ML-r2SCAN meta-GGA predicts that the (001) face of Li6Mg5Si5Ag4Te20 (#1) has a surface energy of 0.30 J/m².
ML-r2SCAN meta-GGA gives the (10-10) face of Sn9Nb6OS2 (#157) a surface energy of 0.89 J/m².
ML-r²SCAN+rVV10 predicts that the (010) face of NaDyMgSe3 (#14) has a surface energy of 0.60 J/m².
ML-DFT (PBEsol) predicts that the (031) face of La8In5CoGe4 (#59) has a surface energy of 0.94 J/m².
ML-r²SCAN+rVV10 gives the (210) face of ScSi2Sb (#225) a surface energy of 0.54 J/m².
ML-r2SCAN meta-GGA predicts that the (11-20) face of La2AlRuO6 (#148) has a surface energy of 1.44 J/m².
ML-r2SCAN meta-GGA gives the (114) surface of YGeH (Cmcm) a surface energy of 0.99 J/m².
ML-r2SCAN meta-GGA predicts that the (20-1) face of Fe2Pd8Zn (#12) has a surface energy of 1.69 J/m².